# Predictions of a model fitted to DFT for materials that may not exist (not calculations)

Compound & Space group & System & Theory & Remark & Result \\
\hline
Fm-3m BaF2(110) on R3m AlTe(11-20) & - & - & ML-r2SCAN+rVV10 with HSE06 band edges & - & barrier height for holes going from BaF2 to AlTe -5.20 eV \\
magnesium copper oxide Mg3Cu2O5 & Immm & (001) surface, from the bulk band edges & ML-r2SCAN+U & - & ionization potential (IP) 4.29 eV \\
R-3m SrCN2(01-12) on Ia-3 Lu2O3(110) & - & - & ML-r2SCAN+rVV10 & this method failed a lab check & ideal work of separation 1.25 J m-2 \\
Sc2SnO5 & C2/c & - & ML-r2SCAN+rVV10 & - & formation enthalpy -3.14 eV/atom \\